Machine-learning estimates for possibly hypothetical materials.

β-Ga2O3/β-Al1.25In0.5Ga0.25O3 grown on β-Al0.25Ga1.75O3(010) by an ML model of a dielectric-dependent hybrid + spin-orbit coupling (remark: this method failed a lab check) -> valence band discontinuity ΔE_v (positive if higher in β-Ga2O3) 0.12 eV
PbTiO3/AgTaxNb1−xO3 (x = 0.25) grown on PbSn0.75Ti0.25O3(001) by an ML model of a dielectric-dependent hybrid + spin-orbit coupling (remark: this method failed a lab check) -> valence band discontinuity ΔE_v (positive if higher in PbTiO3) 0.32 eV
β-(AlxGa1−x)2O3 (x = 0.625)/β-(InxGa1−x)2O3 (x = 0.125) grown on β-Al0.25In0.25Ga1.5O3(010) by an ML model of a dielectric-dependent hybrid + spin-orbit coupling (remark: this method failed a lab check) -> valence band discontinuity ΔE_v (positive if higher in β-Al1.25Ga0.75O3) -0.02 eV
PbSnO3/YScO3 on SrSnO3(001) by an ML model of a dielectric-dependent hybrid + spin-orbit coupling (remark: this method failed a lab check) -> valence band discontinuity ΔE_v (positive if higher in PbSnO3) 0.52 eV
La0.5Bi0.5Sc0.75In0.25O3/PbHf0.25Ti0.75O3 on LaYO3(001) by an ML model of a dielectric-dependent hybrid + spin-orbit coupling (remark: this method failed a lab check) -> valence band discontinuity ΔE_v (positive if higher in La0.5Bi0.5Sc0.75In0.25O3) -0.27 eV
β-Al1.25Ga0.75O3/β-Al1.5Ga0.5O3 on β-Ga2O3(−201) by an ML model of a dielectric-dependent hybrid + spin-orbit coupling (remark: this method failed a lab check) -> valence band discontinuity ΔE_v (positive if higher in β-Al1.25Ga0.75O3) 0.08 eV
PbHfxGe1−xO3 (x = 0.75)/KTaxNb1−xO3 (x = 0.5) grown on NaTa0.75Nb0.25O3(001) by an ML model of a dielectric-dependent hybrid + spin-orbit coupling (remark: this method failed a lab check) -> valence band discontinuity ΔE_v (positive if higher in PbHf0.75Ge0.25O3) 1.05 eV
SrZr0.75Sn0.25O3/Ba0.5Ca0.5Zr0.25Hf0.75O3 on Sr0.5Ca0.5SnO3(001) by an ML model of a dielectric-dependent hybrid + spin-orbit coupling (remark: this method failed a lab check) -> valence band discontinuity ΔE_v (positive if higher in SrZr0.75Sn0.25O3) -0.05 eV